formula	functional	remark	Young modulus [GPa]
amorphous Co51P31Ge12B6	ML-r2SCAN	a learned potential made the glass; the modulus is about 15% above a fully relaxed glass's	149